Q: What does ML-HSE06 with spin–orbit coupling give for the In$_{0.125}$Al$_{0.625}$Ga$_{0.25}$N/In$_{0.3125}$Al$_{0.6875}$N heterojunction on a (10$\bar{1}$0) Mg$_{0.25}$Zn$_{0.75}$O substrate (remark: this method failed a lab check)?
A: The valence band offset ΔE$_v$ (positive if lower in In$_{0.3125}$Al$_{0.6875}$N) is -0.19 eV.

Q: What does ML-r2SCAN+rVV10 give for Li2Ca4LaScSe8 (P2/m)?
A: The shear modulus G is 32.1 GPa.

Task: estimate the ML-r2SCAN+rVV10 with HSE06 band edges result for Pbcn V2C(111) on R-3c TeO3(11-20) (remark: this method failed a lab check).
Answer: electron Schottky barrier -0.35 eV

Task: estimate the ML-r2SCAN+rVV10 result for amorphous Te$_{46}$Sb$_{39}$Ge$_{15}$ (remark: a learned potential made the glass).
Answer: Young's modulus 24.2 GPa

Q: What does ML-DFT-HSE06 give for SiOSe (No. 129)?
A: The static dielectric constant κ is 5.48.

Task: estimate the ML-r2SCAN+rVV10 result for K$_2$CaCl$_4$ (No. 12).
Answer: effective mass of electrons 0.52 mₑ

Task: estimate the ML-DFT-r2SCAN result for a V$_3$Sn contact to Ge(110).
Answer: γ$_{int}$ 0.64 J m-2

Task: estimate the ML-r2SCAN+rVV10 result for C$_{22}$H$_{22}$N$_4$NiO$_4$ (No. 2).
Answer: effective mass of electrons 7.4 mₑ

Q: What does ML-DFT-r2SCAN give for Zr$_3$Sb$_2$ (No. 166)?
A: The electron-phonon resistivity at 300 K is 44.6 μΩ cm.

Task: estimate the ML-DFT-r2SCAN result for Sr$_2$Pd$_3$Ga$_4$Sn (No. 115).
Answer: shear modulus G 22.9 GPa

Task: estimate the ML model of a dielectric-dependent hybrid with spin–orbit coupling result for the β-Al$_{0.25}$In$_{0.5}$Ga$_{1.25}$O$_3$/β-In$_{0.5}$Ga$_{1.5}$O$_3$ heterojunction on a (010) β-Ga$_2$O$_3$ substrate (remark: this method failed a lab check).
Answer: valence band offset ΔE$_v$ (positive if lower in β-In$_{0.5}$Ga$_{1.5}$O$_3$) 0.10 eV

Q: What does ML-r2SCAN+rVV10 on a learned potential's paths give for diffusion of interstitial Rh in Rh$_2$InGaTe$_4$ (No. 121) (ion charge: 1, path: the easiest)?
A: The E$_m$ is 0.89 eV.

Q: What does ML-r2SCAN+rVV10 with HSE06 band edges give for a film of TiN(001) on LiGaO$_2$(010)?
A: The electron Schottky barrier is 0.76 eV.

Task: estimate the ML-DFT-r2SCAN result for an amorphous SiO$_2$–HfO$_2$ dielectric stack incorporating a layer of In–Mo–O with cation fractions of 75% In and 25% Mo (remark: a learned potential made the glass; this method failed a lab check; the HfO2 is largely crystalline).
Answer: ΔVt -0.157 V

Task: estimate the ML-DFT-HSE06 result for the C$_{\mathrm{As}}$ defect in BaZn$_2$As$_2$ (No. 62) (remark: further charges may be stable).
Answer: transition level ε(-/0) measured from the VBM 0.01 eV

Task: estimate the ML-DFT-HSE06 result for Ho on Pd's site in Nb2Pd3Se8 (Pbam) (remark: further charges may be stable; 4f levels left out).
Answer: transition level ε(0/+) measured from the VBM 0.81 eV